These calculated values have been blurred a little, so none is exact.

The approximate HSE result for the transition level below conduction band (-3/-4) of N on O's site next to a vacancy of La in rhombohedral LaAlO3 (R-3c) is 2.5 eV.
For a Ca substitutional on Hf (Ca_Hf) in monoclinic HfO2 (P21/c) (remark: the host may rearrange around Ca_Hf(0)), the transition level below conduction band (0/-2) expected from approximate HSE is 4.8 eV.
Modelling an As–Be defect pair (As_Si–Be_Si) in 4H-SiC with approximate HSE, one finds that the transition level below conduction band (0/-1) is 2.82 eV.
According to approximate HSE, the transition level below conduction band (-2/-4) for Ge on Si's site next to Mg on Si's site in beta-Si3N4 (P63/m) (remark: Ge_Si–Mg_Si(-2) is lower with its parts further apart; Ge_Si–Mg_Si(-4) has rearranged away from the named sites; some electrons of Ge_Si–Mg_Si(-4) may be the host's own; Ge_Si–Mg_Si(-4) may not be converged) equals 1.12 eV.
For the H interstitial (H_i) in rutile TiO2 (remark: sensitive to the host's soft mode), we find the approximate HSE transition level below conduction band (+1/0) to be about 0.20 eV.
The approximate HSE data give the transition level below conduction band (+2/+1) for a Si–vacancy defect pair (Si_B–Va_N) in zinc-blende BN as about 3.3 eV.
Method: approximate HSE; property: transition level below conduction band (0/-1); structure: a W–Zr defect pair (W_Hf–Zr_Hf) in m-HfO2; value: 0.31 eV.
Approximate HSE puts the transition level below conduction band (-2/-4) for a C–O defect pair (C_Si–O_i) in β-Si3N4 (remark: C_Si–O_i(-4) can rearrange into a lower defect; some electrons of C_Si–O_i(-4) may be the host's own; C_Si–O_i(-4) may not be converged; C_Si–O_i can rearrange into a lower defect) at 0.46 eV.
